Estimated by a model fitted to DFT

4H-silicon carbide (space group P63mc), complex formed by a Ta-for-Si substitution and interstitial O by ML-HSE06 => association energy (positive = bound) for EF = Ev + Eg/2 0.99 eV
alpha-aluminum oxide (space group R-3c), complex formed by a Br-for-O substitution and a La-for-Al substitution by estimated HSE06 => association energy (positive = bound) for Br_O^{+1} + La_Al^{+2} ⇌ (Br_O–La_Al)^{+3} 0.39 eV
silicon-I, complex formed by substitutional N and substitutional Pd by ML-estimated HSE06 => association energy (positive = bound) for p-type limit, EF = Ev 1.09 eV
monoclinic hafnia, complex formed by an Al-for-Hf substitution and a Mn-for-Hf substitution by surrogate HSE06 => association energy (positive = bound) for Fermi level at the host's own trapped hole's level 0.22 eV
monoclinic gallium(III) oxide, complex formed by a Fe-for-Ga substitution and a La-for-Ga substitution by ML-predicted HSE06 => association energy (positive = bound) for Fe_Ga^{+1} + La_Ga^{0} ⇌ (Fe_Ga–La_Ga)^{+1} 0.31 eV
cassiterite (stannic oxide), complex formed by a Mg-for-Sn substitution and a missing O atom by ML-HSE06 => association energy (positive = bound) for Mg_Sn^{-2} + V_O^{+2} ⇌ (Mg_Sn–V_O)^{0} 2.32 eV
wurtzite aluminum nitride, complex formed by a B-for-Al substitution and a C-for-Al substitution by surrogate HSE06 => association energy (positive = bound) for B_Al^{0} + C_Al^{-3} ⇌ (B_Al–C_Al)^{-3} 0.84 eV
zinc-blende GaAs (space group F-43m), Mg on Ga's site next to Re on Ga's site by ML-predicted HSE06 => association energy (positive = bound) for Mg_Ga^{-1} + Re_Ga^{+1} ⇌ (Mg_Ga–Re_Ga)^{0} 0.35 eV
alpha-gallium(III) nitride, complex formed by a Cd-for-Ga substitution and a Hf-for-Ga substitution by estimated HSE06 => association energy (positive = bound) for Cd_Ga^{0} + Hf_Ga^{+1} ⇌ (Cd_Ga–Hf_Ga)^{+1} 0.17 eV
C (space group Fd-3m), Br on C's site next to Te on C's site by surrogate HSE06 => association energy (positive = bound) for Br_C^{0} + Te_C^{0} ⇌ (Br_C–Te_C)^{0} 3.14 eV
zinc-blende AlAs (space group F-43m), Cd on Al's site next to Mn on Al's site by ML-HSE06 => association energy (positive = bound) for n-type limit, EF = Ec -0.31 eV